Estimates for ideal, clean interfaces

Crystal	Method	Remark	Result
Fd-3m MgCu2(100) on Fm-3m Rh(111)	ML-estimated r2SCAN+rVV10	-	work of interfacial separation 3.56 J/m^2
cubic CoAl2O4(100)/rock-salt NdN(100)	ML-estimated r2SCAN+rVV10	-	work of interfacial separation 2.07 J/m^2
α-V2C(010)/rhombohedral MgAl2Se4(0001)	ML-estimated r2SCAN+rVV10	this method failed a lab check: work of separation	work of interfacial separation 1.03 J/m^2
Fm-3m NaCl(110) on I4/mmm Ca4Sb2O(001)	ML-estimated r2SCAN+rVV10	-	work of interfacial separation 0.39 J/m^2
C15 NdPt2(100)/hexagonal NbB2(11-20)	ML-estimated r2SCAN+rVV10	-	work of interfacial separation 3.5 J/m^2
Pm-3m YPt3(110) on P-3m1 CaMg2Sb2(0001)	ML-estimated r2SCAN+rVV10	this method failed a lab check: work of separation	work of interfacial separation 2.86 J/m^2
Ni(001) deposited on ζ-Fe2N-type V2C(111)	ML-estimated r2SCAN+rVV10	this method has passed no lab check, and failed one on pairs that react	work of separation (WoS) 4.14 J/m^2
cubic BaMoO3(100)/cubic GaP(100)	ML-estimated r2SCAN+rVV10	this method failed a lab check: work of separation	work of interfacial separation 1.72 J/m^2
tetragonal MoSi2(001)/orthorhombic BaSiO3(001)	ML-estimated r2SCAN+rVV10	this method failed a lab check: work of separation	work of interfacial separation 0.9 J/m^2
Cmcm NiB(010) on I41/amd LuPO4(110)	ML-estimated r2SCAN+rVV10	this method failed a lab check: work of separation	work of interfacial separation 0.52 J/m^2
tetragonal AgGaSe2(101)/half-Heusler NbFeSb(110)	ML-estimated r2SCAN+rVV10	-	work of interfacial separation 1.66 J/m^2
orthorhombic NiGe(001)/cubic LuPd(110)	ML-estimated r2SCAN+rVV10	-	work of interfacial separation 2.56 J/m^2
hexagonal Hf5Al3N(10-10)/half-Heusler ThNiSn(110)	ML-estimated r2SCAN+rVV10	this method failed a lab check: work of separation	work of interfacial separation 2.87 J/m^2
hexagonal Nb2GaC(0001)/cubic HfW2(111)	ML-estimated r2SCAN+rVV10	-	work of interfacial separation 6.4 J/m^2
Pnnm OsP2(001) on I-42m Zr3GeO8(101)	ML-estimated r2SCAN+rVV10	-	work of interfacial separation 2.04 J/m^2
cubic LiBr(110)/stannite Cu2CdSnTe4(101)	ML-estimated r2SCAN+rVV10	-	work of interfacial separation 0.3 J/m^2
Fd-3m LiGa(100) on Pm-3m TbZn(100)	ML-estimated r2SCAN+rVV10	-	work of interfacial separation 2.08 J/m^2
orthorhombic KAuO2(010)/hexagonal InN(11-20)	ML-estimated r2SCAN+rVV10	-	work of interfacial separation 0.44 J/m^2
β′-TaRu(111)/orthorhombic Ta5B6(111)	ML-estimated r2SCAN+rVV10	-	work of interfacial separation 5.12 J/m^2
TiN(001) deposited on spinel-type MgAl2O4(001)	ML-estimated r2SCAN+rVV10	this method failed a lab check: a work of adhesion's change between two substrates	work of separation (WoS) 2.21 J/m^2
tetragonal W2B(101)/orthorhombic BaH2(011)	ML-estimated r2SCAN+rVV10	this method failed a lab check: work of separation	work of interfacial separation 1.88 J/m^2
monoclinic Co2Al9(001)/orthorhombic Ag3Sn(001)	ML-estimated r2SCAN+rVV10	-	work of interfacial separation 1.94 J/m^2
Re(0001) on LaInO3(010) (orthorhombic perovskite structure)	ML-estimated r2SCAN+rVV10	this method failed a lab check: a work of adhesion's change between two substrates	work of separation (WoS) 2.52 J/m^2
P63mc InN(0001)A on P-3m1 CaZn2P2(0001)	ML-estimated r2SCAN+rVV10	-	work of interfacial separation 1.9 J/m^2
R3m NiS(11-20) on Cmcm YSi(010)	ML-estimated r2SCAN+rVV10	-	work of interfacial separation 2.46 J/m^2
Pm-3m TmAu(111) on Fm-3m PaN(100)	ML-estimated r2SCAN+rVV10	-	work of interfacial separation 2.11 J/m^2
orthorhombic NiGe(001)/hexagonal Co(10-10)	ML-estimated r2SCAN+rVV10	-	work of interfacial separation 3.11 J/m^2
Fd-3m LaPt2(111) on P42/mnm TiO2(101)	ML-estimated r2SCAN+rVV10	this method failed a lab check: work of separation	work of interfacial separation 3.07 J/m^2
tetragonal NbTe4(110)/rock-salt NaI(100)	ML-estimated r2SCAN+rVV10	this method failed a lab check: work of separation	work of interfacial separation 0.18 J/m^2
hexagonal VP(10-10)/cubic FeCo(110)	ML-estimated r2SCAN+rVV10	-	work of interfacial separation 3.44 J/m^2
hexagonal Mg(10-10)/bcc Mo(100)	ML-estimated r2SCAN+rVV10	-	work of interfacial separation 2.83 J/m^2
cubic Mo3Si(100)/hexagonal Ti3Se4(10-10)	ML-estimated r2SCAN+rVV10	-	work of interfacial separation 2.29 J/m^2